Approximate values from a learned model for real and hypothetical materials (not first-principles results)

an ML model of a dielectric-dependent hybrid + spin-orbit coupling run on CaHfO3/CaZr0.5Ti0.5O3 heterojunction, strained to PbZr0.25Hf0.75O3 (001) (remark: this method failed a lab check) finished: valence-band offset (first layer minus the second layer) = -0.26 eV
an ML model of a dielectric-dependent hybrid + spin-orbit coupling run on KTaO3/LaScO3 heterojunction, strained to NdScO3 (001) (remark: this method failed a lab check) finished: valence-band offset (first layer minus the second layer) = -0.02 eV
an ML model of a dielectric-dependent hybrid + spin-orbit coupling run on NaSbO3/La0.5Y0.5ScO3 on LaGaO3(001) (remark: this method failed a lab check) finished: valence-band offset (first layer minus the second layer) = -0.94 eV
an ML model of a dielectric-dependent hybrid + spin-orbit coupling run on β-Al0.25In0.5Ga1.25O3/β-AlGaO3 on β-Ga2O3(−201) (remark: this method failed a lab check) finished: valence-band offset (first layer minus the second layer) = 0.55 eV
an ML model of a dielectric-dependent hybrid + spin-orbit coupling run on KNbO3/LaAlO3 on KNbO3(001) (remark: this method failed a lab check) finished: valence-band offset (first layer minus the second layer) = 0.01 eV
an ML model of a dielectric-dependent hybrid + spin-orbit coupling run on Y0.5Bi0.5ScO3/CaZrO3 heterojunction, strained to PrScO3 (001) (remark: this method failed a lab check) finished: valence-band offset (first layer minus the second layer) = 1.31 eV
an ML model of a dielectric-dependent hybrid + spin-orbit coupling run on CaZrO3/LaAl0.75Sc0.25O3 on La0.5Bi0.5Al0.75Sc0.25O3(001) (remark: this method failed a lab check) finished: valence-band offset (first layer minus the second layer) = -0.38 eV
an ML model of a dielectric-dependent hybrid + spin-orbit coupling run on PbSnO3/Ba0.5Pb0.5TiO3 heterojunction, strained to LaScO3 (001) (remark: this method failed a lab check) finished: valence-band offset (first layer minus the second layer) = -0.21 eV